Machine-learning estimates (not first-principles results):

Si at the Al position in Ca3Al2N4 (C2/c, No. 15) was studied in ML-r2SCAN with HSE06 band edges (remark: further charges may be stable), where its (0/1+) donor level above the valence band equals 3.7 eV.
Within ML-HSE06, interstitial O in SrW2TeO9 (P21, No. 4) (remark: further charges may be stable) is found to have a (0/1+) donor level above the valence band of 1.3 eV.
Within ML-r2SCAN+rVV10 with HSE06 band edges, P on O's site in Ba2OBrF (P3m1) (remark: further charges may be stable) is found to have a (0/1+) donor level above the valence band of 2.0 eV.
The H interstitial in Sc6WO12 (R-3, No. 148) was studied in ML-DD-RSH-CAM (remark: further charges may be stable), where its (0/1+) donor level above the valence band equals 4.4 eV.
Within ML-HSE06, Sc at the Zn position in Bi2ZnZrO6 (Cc, No. 9) (remark: further charges may be stable) is found to have a (0/1+) donor level above the valence band of 3.4 eV.
O on P's site in Ga8As7P (F-43m) was studied in ML-HSE06 (remark: further charges may be stable), where its (0/1+) donor level above the valence band equals 0.8 eV.
Within ML-r2SCAN with HSE06 band edges, Rh at the Ca position in CaSi(AlO3)2 (R-3, No. 148) (remark: further charges may be stable) is found to have a (0/1+) donor level above the valence band of 2.7 eV.
Vanadium at the Bi position in BaBi2B4O10 (P21/c, No. 14) was studied in ML-HSE06 (remark: further charges may be stable), where its (0/1+) donor level above the valence band equals 1.8 eV.
Within ML-HSE06, interstitial O in δ-strontium metasilicate (remark: further charges may be stable) is found to have a (0/1+) donor level above the valence band of 0.8 eV.
Within ML-DD-RSH-CAM, the As vacancy in Ba2Mg2As3 (C2/m, No. 12) (remark: further charges may be stable) is found to have a (0/1+) donor level above the valence band of 1.0 eV.
Al at the Zn position in zinc metagermanate (P3112, No. 151) was studied in ML-r2SCAN with HSE06 band edges (remark: further charges may be stable), where its (0/1+) donor level above the valence band equals 4.1 eV.
O at the P position in SrAgP (P63/mmc, No. 194) was studied in ML-r2SCAN with HSE06 band edges (remark: further charges may be stable), where its (0/1+) donor level above the valence band equals 0.2 eV.
Within ML-r2SCAN with HSE06 band edges, Sn vacancy in Sc4Ga2Sn3O15 (Cmcm) (remark: further charges may be stable) is found to have a (0/1+) donor level above the valence band of 1.3 eV.
Within ML-HSE06, interstitial Ca in MgCa3O4 (P-43m, No. 215) (remark: further charges may be stable) is found to have a (0/1+) donor level above the valence band of 4.9 eV.
Within ML-HSE06, the H interstitial in Au2(SeO3)2(SeO4) (Cmc21, No. 36) (remark: further charges may be stable) is found to have a (0/1+) donor level above the valence band of 2.3 eV.
Within ML-HSE06, V on Sc's site in SrSc2O4 (P21/c) (remark: further charges may be stable) is found to have a (0/1+) donor level above the valence band of 2.8 eV.
Within ML-HSE06, N at the P position in LaSiP3 (P21/c, No. 14) (remark: further charges may be stable) is found to have a (0/1+) donor level above the valence band of 0.0 eV.
Within ML-DD-RSH-CAM, an Al antisite on the Bi site in Sr2BiAlO5 (Ima2, No. 46) (remark: further charges may be stable) is found to have a (0/1+) donor level above the valence band of 1.2 eV.
Zr at the Bi position in Bi2TeS2 (P321, No. 150) was studied in ML-HSE06 (remark: further charges may be stable), where its (0/1+) donor level above the valence band equals 1.3 eV.
Interstitial O in Hg2ClO (Pm, No. 6) was studied in ML-HSE06 (remark: further charges may be stable), where its (0/1+) donor level above the valence band equals 0.7 eV.
Within ML-r2SCAN with HSE06 band edges, a Sn antisite on the Se site in tin diselenide (P21/c, No. 14) (remark: further charges may be stable) is found to have a (0/1+) donor level above the valence band of 0.9 eV.
Interstitial H in Au2O3 (Fdd2) was studied in ML-HSE06 (remark: further charges may be stable), where its (0/1+) donor level above the valence band equals 1.9 eV.
O at the F position in SrNiF6 (R-3m, No. 166) was studied in ML-r2SCAN with HSE06 band edges (remark: further charges may be stable), where its (0/1+) donor level above the valence band equals 1.1 eV.
F on O's site in Mg3ZnO4 (P4/mmm) was studied in ML-r2SCAN with HSE06 band edges (remark: further charges may be stable), where its (0/1+) donor level above the valence band equals 4.5 eV.